| Formula | Theory | Remark | Elastic modulus [GPa] |
|---|---|---|---|
| a-(HfO2)0.74(PbO)0.15(SrO)0.11 | ML-r2SCAN+rVV10 | a learned potential made the glass | 106 |
| a-C73Si27 (mass density 2.180 g cm⁻³) | ML-r2SCAN+rVV10 | a learned potential made the glass | 172 |